These calculated values have been blurred a little, so none is exact

Task: estimate the approximate HSE06 result for interstitial nitrogen beside carbon on the silicon site in c-Si.
Answer: binding energy, neutral complex from neutral partners 1.5 eV

Task: estimate the approximate HSE06 result for the nearest-neighbour configuration of Fe on the Ga sublattice and Ge occupying one Ga site in β-Ga2O3 (space group C2/m).
Answer: fixed-charge binding energy for Fe_Ga(+1) + Ge_Ga(+1) → Fe_Ga–Ge_Ga(+2) -0.76 eV

Task: estimate the approximate HSE06 result for a hafnium atom occupying an aluminum site paired with yttrium on the aluminum site in α-Al2O3.
Answer: energy gain upon Hf_Al(+1) + Y_Al(0) → Hf_Al–Y_Al(+1) 0.05 eV

Q: What does approximate HSE06 give for the Mg_Zr-N_O pair in monoclinic ZrO2 (remark: the host may rearrange around N_O(+3))?
A: The energy released by the reaction Mg_Zr(0) + N_O(+3) → Mg_Zr–N_O(+3) is 3.28 eV.

Task: estimate the approximate HSE06 result for a Fe atom occupying a Ga site paired with an extra, interstitial F atom in wurtzite GaN (remark: Fe_Ga–F_i can rearrange into a lower defect; F_i can rearrange into a lower defect).
Answer: reaction energy gain for Fe_Ga(0) + F_i(-1) → Fe_Ga–F_i(-1) 0.05 eV

Task: estimate the approximate HSE06 result for a complex of an Al atom occupying a B site and B substituting for N in h-BN (space group P63/mmc).
Answer: binding energy for all-neutral constituents 0.73 eV

Q: What does approximate HSE06 give for C on O's site next to interstitial H in cubic In2O3 (remark: C_O–H_i(+7) may not be converged; C_O(+6) may not be converged)?
A: The binding energy (positive if they attract) (C_O(+6) + H_i(+1) → C_O–H_i(+7)) is -1.84 eV.

Q: What does approximate HSE06 give for a single Ti atom replacing Hf in the first coordination shell of Ba at a site normally held by Hf in monoclinic HfO2 (space group P21/c) (remark: the host may rearrange around Ba_Hf–Ti_Hf(0); the host may rearrange around Ba_Hf(0))?
A: The neutral binding energy is 0.79 eV.